Estimates, from a fitted model

# ML-estimated band gap energy [electron volts]; ML-estimated thermal conductivity k [W/(m K)]; ML-estimated melting point [kelvin]
Ge1.98V0.02O3 3.26 6.4 1000
Bi1 Cs1 O8 S2 4.07 1.21 1000
H3Pb 3.36 2.81 340
Ga2 O5 Se1 4.68 2.96 1100
SrI0.5Cl1.5 6.28 1.02 1000
Ce1 K1 Te4 0.95 0.93 1200
In2Te2.36S0.64 1.15 0.76 990
K4Ge3Se14 1.97 0.92 770
cubic La3 Pt3 Sb4 (I-43d, cubic) 0.24 1.31 1800
CoLu1.2Fe0.8O4 1.79 4.89 1900
Nb2PdS6 0.82 13.0 1400
B3 Br1 Mg2 N4 5.08 9.1 1500
Ga2 Ge1 Te1 0.96 6.0 910
InAg1.75Sb5.45Bi0.3Se11 0.89 0.52 830
rhombohedral NaGaS0.4O1.6 (R-3m, rhombohedral) 3.83 4.16 1500
Ba1 Cr3 Cs2 O11 2.32 1.36 940